compound & space group & functional & estimated band gap [eV] \\
\hline
Ag₅LiCl₆ & R3m & ML-HSE06 with spin-orbit coupling & 2.65 \\
CsVO₅P & P2₁2₁2₁ & ML-HSE06 & 4.46 \\
Mg₃AuAl₄(HPO₄)₄(PO₄)₄·8H₂O & P1 & ML-HSE06 & 2.60 \\
SnCd₁₄Se₁₆ & R3m & ML-HSE06 & 0.93 \\